Provenance: each value below was estimated by a machine-learned model emulating the named method, and none was calculated or measured. Some random noise has been added.

The interfacial dopant segregation energy for the Cu interstitial at the boundary between Ge(001) and a film of a-La$_{0.6}$Al$_{0.4}$O$_{1.5}$ (remark: an idealized interface; a learned potential made the glass), according to ML-estimated r²SCAN, is -0.83 eV.
At the ML-estimated r²SCAN level, the segregation energy (dopant energy at the best interface site minus that inside the semiconductor) for As occupying one Si site at the boundary between SiGe(110) and a film of Ru$_{2}$Si (remark: an idealized interface) is about -1.1 eV.
Here the dopant segregation energy for the B_i defect at an interface site in the a-Al$_{0.5}$Ca$_{0.5}$O$_{0.91}$N$_{0.23}$/Si$_{3}$Ge(001) stack (remark: an idealized interface; a learned potential made the glass) is given by ML-estimated r²SCAN as -3.9 eV.
Question: For the Sc interstitial at the junction of Zr$_{5}$Ge$_{3}$ (Mn5Si3 type) and Si(110) (remark: an idealized interface), what is the dopant segregation energy (positive if the dopant prefers the semiconductor interior to every interface site) in ML-estimated r²SCAN? Answer: about -2.55 eV.
According to ML-estimated r²SCAN, the dopant segregation energy (positive if the dopant prefers the semiconductor interior to every interface site) for ZrSi on Ge(111) with the Ti_i defect at the interface (remark: an idealized interface) equals -2.9 eV.
In ML-estimated r²SCAN, the dopant segregation energy (best interface site relative to the semiconductor interior, negative if the interface is preferred) associated with the HfSn/Si(001) interface with In at a site normally held by Si (remark: an idealized interface) is -1.3 eV.
Within the ML-estimated r²SCAN approximation, the energy of segregation (dopant at the optimal interface site minus dopant in the semiconductor) for the Sc$_{3}$In (relaxed from COD 2310365)/Si(110) heterointerface hosting Ga on the Si sublattice (remark: an idealized interface) takes the value -1.04 eV.
ML-estimated r²SCAN puts the interface segregation energy (referenced to the dopant inside the semiconductor, negative if the best interface site attracts it) for N on the Si sublattice at the junction of IrSn and Si(001) (remark: an idealized interface) at -1.47 eV.
